| Crystal | Symmetry | Theory | Result |
|---|---|---|---|
| trigonal Ag2BaS2(0001)/trigonal lanthanum oxide (0001) heterointerface | - | ML-r²SCAN+rVV10 with HSE06 band edges | VBO (film − the substrate) 1.18 eV |
| La3YP8Pd6N2 | I4/mmm | ML-DFT-r2SCAN | bulk modulus 135 GPa |